Surrogate-model predictions

With ML-predicted r²SCAN+rVV10, we obtain for P4/mmm FePt(001) on P4/mmm FePd(101) a work of separation W_sep of 4.36 J/m². With ML-predicted r²SCAN+rVV10, we obtain for Pt2Si3(10-10) on a Ni3Sn4(001) substrate a work of separation W_sep of 1.97 J/m². Calculations on R-3 NiTiO3(0001) on F-43m ScNiBi(110) with ML-predicted r²SCAN+rVV10 yield a work of separation W_sep of 1.71 J/m². Calculations on Ti2O3(0001) on a Pd13Te3(111) substrate with ML-predicted r²SCAN+rVV10 yield a work of separation W_sep of 2.51 J/m². With ML-predicted r²SCAN+rVV10, we obtain for ScSe(100) on a Rb2HgO2(101) substrate (remark: this method failed a lab check: work of separation) a work of separation W_sep of 0.76 J/m². Calculations on the Ba(110)–diamond-type C(111) interface with ML-predicted r²SCAN+rVV10 (remark: this method failed its lab check) yield a work of separation W_sep of 1.22 J/m². Calculations on LaSn3(111) on a hexagonal La(0001) substrate with ML-predicted r²SCAN+rVV10 yield a work of separation W_sep of 2.09 J/m². Calculations on ZrGe2(001) on a DyH2(110) substrate with ML-predicted r²SCAN+rVV10 yield a work of separation W_sep of 1.6 J/m². Calculations on YPt2(110) on a Li3Sb(110) substrate with ML-predicted r²SCAN+rVV10 (remark: this method failed a lab check: work of separation) yield a work of separation W_sep of 2.01 J/m². With ML-predicted r²SCAN+rVV10, we obtain for Cmcm ZrSi2(010) on Fm-3m ZrB12(100) a work of separation W_sep of 4.2 J/m². With ML-predicted r²SCAN+rVV10, we obtain for Ta2Se(001) on a TiSi(110) substrate a work of separation W_sep of 0.7 J/m². Calculations on the Be(0001)–NaTaO3(120) interface with ML-predicted r²SCAN+rVV10 (remark: this method failed a lab check: a work of adhesion's change between two substrates) yield a work of separation W_sep of 0.7 J/m². With ML-predicted r²SCAN+rVV10, we obtain for YSi(001) on a TiC(100) substrate a work of separation W_sep of 1.94 J/m². Calculations on LuMg(110) on an In(101) substrate with ML-predicted r²SCAN+rVV10 yield a work of separation W_sep of 2.07 J/m². With ML-predicted r²SCAN+rVV10, we obtain for Cr5B3(112) on a Rb2PtS2(011) substrate (remark: this method failed a lab check: work of separation) a work of separation W_sep of 1.5 J/m². Calculations on Pm-3n V3Si(100) on P6/mmm BaAg5(11-21) with ML-predicted r²SCAN+rVV10 yield a work of separation W_sep of 2.22 J/m². Calculations on CdAs2(100) on an Ac2O3(0001) substrate with ML-predicted r²SCAN+rVV10 yield a work of separation W_sep of 0.75 J/m². Calculations on TaS2(0001) on a GaSb(111)A substrate with ML-predicted r²SCAN+rVV10 (remark: this method failed a lab check: work of separation) yield a work of separation W_sep of 0.61 J/m². With ML-predicted r²SCAN+rVV10, we obtain for cubic TaN(100) on a CaAg(111) substrate a work of separation W_sep of 1.58 J/m². With ML-predicted r²SCAN+rVV10, we obtain for Nb4O5(201) on an ε-GaSe(0001) substrate (remark: this method failed a lab check: work of separation) a work of separation W_sep of 0.47 J/m². With ML-predicted r²SCAN+rVV10, we obtain for Pm-3m YMg(110) on P21/m Ir4Si5(001) a work of separation W_sep of 3.16 J/m². Calculations on Ta2Ni(110) on a Na(110) substrate with ML-predicted r²SCAN+rVV10 yield a work of separation W_sep of 1.53 J/m². Calculations on TiTc(111) on a SrSe(100) substrate with ML-predicted r²SCAN+rVV10 (remark: this method failed a lab check: work of separation) yield a work of separation W_sep of 1.24 J/m². Calculations on Hf(10-11) on an YCuS2(100) substrate with ML-predicted r²SCAN+rVV10 (remark: this method failed a lab check: work of separation) yield a work of separation W_sep of 1.85 J/m².